# Properties predicted by machine learning for real and hypothetical materials (not simulated directly)

Formula, Symmetry, Method, Formation energy from the elements [eV atom⁻¹]
trigonal BiLaPbO6, P312, ML-DFT (r2SCAN), -1.75
orthorhombic CrTiC, Fdd2, ML-DFT (r2SCAN), -0.39
triclinic C3H4N8O4, P-1, ML-r²SCAN+rVV10, 0.03
tetragonal V3NaKN5, I-4c2, ML-DFT (r2SCAN), -0.96